Crystal & Method & Remark & Threshold voltage shift [V] \\
\hline
amorphous SiO2/HfO2 with a mixed-oxide dipole layer (50% Nb, 50% Y) & ML-DFT-r2SCAN & a learned potential made the glass; this method failed a lab check; the HfO2 is largely crystalline & -0.20 \\
amorphous SiO2/HfO2 with a mixed-oxide dipole layer (75% Li, 25% Bi) & ML-DFT-r2SCAN & a learned potential made the glass; this method failed a lab check; the HfO2 is largely crystalline & -1.01 \\
amorphous SiO2/HfO2 with an oxide layer of 75% Ag and 25% Be & ML-DFT-r2SCAN & a learned potential made the glass; this method failed a lab check; the HfO2 is largely crystalline & -0.82 \\
amorphous SiO2/HfO2 with a mixed-oxide dipole layer (75% C, 25% La) & ML-DFT-r2SCAN & a learned potential made the glass; this method failed a lab check; the HfO2 is largely crystalline & -0.66 \\